Estimates from a network trained on simulations for materials that may not exist (not calculations):

Ba5YGa6 (Immm) was studied in ML-r²SCAN, where its unscreened plasma energy of free electrons equals 3.2 eV.

YMo2Zn (P4mm, #99) was studied in ML-r²SCAN, where its unscreened plasma energy of free electrons equals 3.8 eV.

Within ML-r²SCAN, CaAu6Ag6 (Immm, #71) is found to have a unscreened plasma energy of free electrons of 6.0 eV.

Within ML-r²SCAN, TiScNbW (F-43m, #216) is found to have a unscreened plasma energy of free electrons of 5.1 eV.

ScMgIn4 (Immm) was studied in ML-r²SCAN, where its unscreened plasma energy of free electrons equals 5.3 eV.

RhIr2Ga3 (P4/mmm, #123) was studied in ML-r²SCAN, where its unscreened plasma energy of free electrons equals 4.7 eV.

Within ML-r²SCAN, SrNiAg4Au (Cmmm, #65) is found to have a unscreened plasma energy of free electrons of 4.6 eV.

Within ML-r²SCAN, CaGa11In (C2/m, #12) is found to have a unscreened plasma energy of free electrons of 6.5 eV.

BaAu2GaHf (P4/nmm, #129) was studied in ML-r²SCAN, where its unscreened plasma energy of free electrons equals 3.4 eV.

RhAuBi2 (F-43m, #216) was studied in ML-r²SCAN, where its unscreened plasma energy of free electrons equals 5.7 eV.

Within ML-r²SCAN, Hf6IrSi (Pm-3, #200) is found to have a unscreened plasma energy of free electrons of 3.1 eV.

Within ML-r2SCAN+rVV10, Ca2Sc2Mn4Sb5N4 (Fmmm, #69) is found to have a unscreened plasma energy of free electrons of 2.0 eV.